Machine-learning estimates, not calculations

Compound & Method & Remark & Work of separation [J/m²] \\
\hline
P6/mmm LaCu2(0001) on P63mc ZnS(10-10) [4H polytype] & ML-r²SCAN+rVV10 & this method failed a lab check: work of separation & 1.44 \\
F$\bar{4}$3m CdSe (110) covered by P$\bar{6}$m2 WC (10$\bar{1}$0) & ML-r²SCAN+rVV10 & this method failed a lab check: work of separation & 0.88 \\
Zr(0001) on Si3N4(0001) (β-silicon nitride structure) & ML-r²SCAN+rVV10 & this method failed its lab check & 3.61 \\
Pbca ZnSb (010) covered by P$\bar{3}$m1 Ti$_2$O (0001) & ML-r²SCAN+rVV10 & this method failed a lab check: work of separation & 2.55 \\
Fm$\bar{3}$m PbTe (100) covered by I4/mmm TiAl$_3$ (101) & ML-r²SCAN+rVV10 & this method failed a lab check: work of separation & 1.47 \\
P6$_2$22 NbSi$_2$ (0001) covered by Pm$\bar{3}$m SrHg (111) & ML-r²SCAN+rVV10 & - & 1.78 \\
F$\bar{4}$3m InP (110) covered by R$\bar{3}$m CuAlO$_2$ (01$\bar{1}$2) & ML-r²SCAN+rVV10 & - & 0.83 \\
P$\bar{4}$m2 InGaSb$_2$ (100) [zincblende (110)] covered by Fm$\bar{3}$m Au (111) & ML-r²SCAN+rVV10 & this method failed a lab check: work of separation & 1.32 \\
P6$_3$/mmc Os (10$\bar{1}$0) covered by F$\bar{4}$3m NiMnSb (111) & ML-r²SCAN+rVV10 & - & 4.41 \\
Pnma SrCaGe (001) covered by Pnma TlAgTe (100) & ML-r²SCAN+rVV10 & - & 1.33 \\
Pm-3m SmRh(110) on Fm-3m NaCl(110) & ML-r²SCAN+rVV10 & this method failed a lab check: work of separation & 0.65 \\
Im$\bar{3}$m Li (100) covered by I4$_1$/amd MoB (001) & ML-r²SCAN+rVV10 & - & 2.11 \\
Fd$\bar{3}$m YIr$_2$ (111) covered by P6/mmm TaB$_2$ (0001) & ML-r²SCAN+rVV10 & - & 4.78 \\
I4$_1$/amd Mo$_2$N (101) covered by P6/mmm NbAu$_2$ (10$\bar{1}$1) & ML-r²SCAN+rVV10 & - & 4.06 \\
Bi(0001) on MoO2(010) (tugarinovite structure) & ML-r²SCAN+rVV10 & this method has passed no lab check, and failed one on pairs that react & 0.44 \\
P$\bar{6}$m2 NbN (10$\bar{1}$2) covered by Fddd TiSi$_2$ (010) & ML-r²SCAN+rVV10 & - & 3.69 \\
P6$_3$/mmc ZrNi$_3$ (10$\bar{1}$1) covered by Pmn2$_1$ WTe$_2$ (001) & ML-r²SCAN+rVV10 & - & 1.85 \\
F$\bar{4}$3m GaAs (100) covered by Pm$\bar{3}$m NbRh$_3$ (110) & ML-r²SCAN+rVV10 & this method failed a lab check: work of separation & 4 \\
I4/mmm Pa (110) covered by P6/mmm La$_{10}$Si$_8$O$_3$ (10$\bar{1}$0) & ML-r²SCAN+rVV10 & - & 2.48 \\
Fm-3m KH(100) on Fm-3m SrO(100) & ML-r²SCAN+rVV10 & - & 0.28 \\
I4/mmm Th2N2Te(101) on R-3m NaYS2(0001) & ML-r²SCAN+rVV10 & - & 1.34 \\
I4/mmm MoSi$_2$ (101) covered by Fm$\bar{3}$m Al (111) & ML-r²SCAN+rVV10 & - & 2.37 \\
Fm$\bar{3}$m KCl (100) covered by F$\bar{4}$3m SiC (111)B & ML-r²SCAN+rVV10 & - & 0.51 \\
R$\bar{3}$m RbYS$_2$ (10$\bar{1}$4) covered by Im$\bar{3}$m Mo (111) & ML-r²SCAN+rVV10 & this method failed a lab check: work of separation & 1.39 \\
P-6m2 WC(10-10) on P42/mnm ZnF2(110) & ML-r²SCAN+rVV10 & this method failed a lab check: work of separation & 0.8 \\
Fm$\bar{3}$m HfC (100) covered by Fd$\bar{3}$m ZrW$_2$ (100) & ML-r²SCAN+rVV10 & - & 3.82 \\
Fm$\bar{3}$m LaS (100) covered by Fm$\bar{3}$m Al (111) & ML-r²SCAN+rVV10 & - & 1.2 \\
Cu(001) on Mo-ended Mo3Si(110) (A15 structure) & ML-r²SCAN+rVV10 & this method has passed no lab check, and failed one on pairs that react & 3.93 \\
P21/m Pt6Si5(001) on Fm-3m ScSb(100) & ML-r²SCAN+rVV10 & - & 1.96 \\
Pm$\bar{3}$m Sr$_3$BiN (110) covered by F$\bar{4}$3m LiAlSi (110) & ML-r²SCAN+rVV10 & - & 0.76 \\
film of Ru (0001) on B-terminated MgB$_2$ (0001) & ML-r²SCAN+rVV10 & this method has passed no lab check, and failed one on pairs that react & 5.67 \\
Pnma Ca$_2$Si (100) covered by Imm2 Cu$_2$SnTe$_3$ (010) & ML-r²SCAN+rVV10 & this method failed a lab check: work of separation & 1.41 \\